Machine-learning estimates, not calculations

formula, space group, system, theory, migration barrier [eV]
InP, F-43m, "H migration by the interstitial mechanism, zinc-blende, charge -1", ML-estimated HSE06, 1.11
wurtzite gallium(III) nitride, P6₃mc, "migration of the molybdenum interstitial, 4+ charge state", ML-estimated r2SCAN, 1.66
bixbyite scandium(III) oxide, Ia-3, "migration of the sulfur interstitial, 2- charge state", ML-HSE06, 1.93
3C-carborundum, F-43m, "diffusion of the Ru_Si-V_Si complex, neutral charge state", ML-r2SCAN, 4.91
zinc-blende boron monoarsenide, F-43m, "diffusion of the Lu_B-V_B complex, 3+ charge state", ML-estimated r2SCAN, 3.87
bixbyite yttrium(III) oxide, Ia-3, "diffusion of the B_Y-V_Y complex, 3- charge state", ML-r2SCAN, 2.17
zinc-blende ZnTe, F-43m, "migration of the sulfur interstitial, 2- charge state", ML-estimated r2SCAN, 1.32
BeO, P63mc, "Ba migration by the interstitial mechanism, wurtzite, charge +2", ML-predicted HSE06, 1.81